Rough figures, taken from calculations and perturbed at random

Q: What does approximate DFT-HSE06 give for a B-for-Si substitution neighboring a vacant N site in beta-silicon nitride in P6<sub>3</sub>/m, no. 176 (remark: B_Si–v_N(-2) has rearranged away from the named sites)?
A: The complex binding energy (B<sub>Si</sub><sup>1-</sup> + Va<sub>N</sub><sup>1-</sup> → (B<sub>Si</sub>-Va<sub>N</sub>)<sup>2-</sup>, positive if bound) is -0.78 eV.

Q: What does approximate DFT-HSE06 give for a Ge-for-Al substitution neighboring a Ti-for-Al substitution in alpha-alumina?
A: The complex binding energy (Ge<sub>Al</sub><sup>1+</sup> + Ti<sub>Al</sub><sup>1+</sup> → (Ge<sub>Al</sub>-Ti<sub>Al</sub>)<sup>2+</sup>, positive if bound) is -0.28 eV.

Task: estimate the approximate DFT-HSE06 result for a Be-for-B substitution neighboring a C-for-As substitution in cubic boron arsenide (remark: Be_B–C_As(0) may not be converged).
Answer: complex binding energy (Be<sub>B</sub><sup>1-</sup> + C<sub>As</sub><sup>1-</sup> + 2 h⁺ → (Be<sub>B</sub>-C<sub>As</sub>)<sup>0</sup>, positive if bound) 0.7 eV

Task: estimate the approximate DFT-HSE06 result for an In-for-Ga substitution neighboring a Mg-for-Ga substitution in monoclinic gallium oxide.
Answer: complex binding energy (In<sub>Ga</sub><sup>0</sup> + Mg<sub>Ga</sub><sup>0</sup> → (In<sub>Ga</sub>-Mg<sub>Ga</sub>)<sup>0</sup>, positive if bound) 0.18 eV

Q: What does approximate DFT-HSE06 give for a Se-vacancy complex in silicon-I?
A: The (0/1−) acceptor level below the conduction band is -0.5 eV.

Q: What does approximate DFT-HSE06 give for an As-for-Si substitution neighboring O at an interstitial site in 4H-silicon carbide?
A: The complex binding energy (As<sub>Si</sub><sup>1+</sup> + O<sub>i</sub><sup>0</sup> → (As<sub>Si</sub>-O<sub>i</sub>)<sup>1+</sup>, positive if bound) is 0.26 eV.

Q: What does approximate DFT-r2SCAN give for S migration by the vacancy mechanism in GaAs in F-43m (zinc-blende, on As's site, paired with a vacancy of As, charge +2) (remark: The guest and the vacancy have formal charges of one sign, so they may repel, and be kept together only by the definition)?
A: The three-dimensional migration energy is 1.45 eV.

Task: estimate the approximate DFT-HSE06 result for a C-for-N substitution neighboring a Zn-for-Al substitution in wurtzite aluminum nitride in P6<sub>3</sub>mc, no. 186.
Answer: complex binding energy (neutral defects, positive if bound) 1.3 eV